Estimated by a model fitted to DFT

ML-estimated r2SCAN+rVV10 predicts that C2/c Nb₂O₅(100)/Pmc2₁ InGaN₂(010) [wurtzite (10-10)] has an ideal work of separation (W_sep) of 1.19 J/m^2.
ML-estimated r2SCAN+rVV10 gives P4/mmm TiAl(101) on I4/mmm Ba2ZrS4(001) (remark: this method failed a lab check: work of separation) an ideal work of separation (W_sep) of 1.48 J/m^2.
ML-estimated r2SCAN+rVV10 gives P2₁2₁2₁ ZnO₂H₂(001)/Pna2₁ CdP₂(010) an ideal work of separation (W_sep) of 0.62 J/m^2.
ML-estimated r2SCAN+rVV10 gives I4/mmm Ba2ZrS4(001) on F-43m GaAs(100) an ideal work of separation (W_sep) of 0.62 J/m^2.
ML-estimated r2SCAN+rVV10 gives Fd-3m LiZn(110)/R-3c Ga₂O₃(0001) (remark: this method failed a lab check: work of separation) an ideal work of separation (W_sep) of 1.99 J/m^2.
ML-estimated r2SCAN+rVV10 predicts that Hf(0001)/Sn-terminated CaSnO₃(010) (remark: this method failed a lab check: a work of adhesion's change between two substrates) has a separation work of 4.96 J/m^2.
ML-estimated r2SCAN+rVV10 predicts that R-3m Sb(0001) on R-3m RbTbSe2(0001) (remark: this method failed a lab check: work of separation) has an ideal work of separation (W_sep) of 0.25 J/m^2.
ML-estimated r2SCAN+rVV10 predicts that Pm-3m HoRh(111) on R-3m Ba3P2O8(0001) (remark: this method failed a lab check: work of separation) has an ideal work of separation (W_sep) of 0.89 J/m^2.